These calculated values have been blurred a little, so none is exact.

Estimated barrier to long-range migration in three dimensions for Cu_i migration in corundum alumina (R-3c, rhombohedral, q = +2, unpaired electrons: 1) (approximate HSE06): 2.12 eV.
Next is Pd migration by the interstitial mechanism in GaN (P63mc, wurtzite, charge 0), where approximate r²SCAN puts the migration barrier within the (0 0 1) plane at 0.63 eV.
With the approximate r²SCAN functional, the barrier to long-range migration in three dimensions for Nb migration by the vacancy mechanism in NiSi2 (Fm-3m, fluorite-type, on Ni's site, paired with a vacancy of Ni) (remark: The r2SCAN search in 96 sites also met a path whose top is at only about 2.6 eV) works out to 3.06 eV.
We consider Al_i migration in zinc blende boron nitride (F-43m, cubic, q = +1) (remark: At the highest saddle the closed shell isn't the lowest electronic state), for which the approximate r²SCAN barrier to long-range migration in three dimensions is 3.80 eV.
The approximate r²SCAN prediction for the barrier to long-range migration in three dimensions of Zr migration by the vacancy mechanism in GaN (P63mc, wurtzite, on Ga's site, paired with a vacancy of Ga, charge -2) is 2.9 eV.
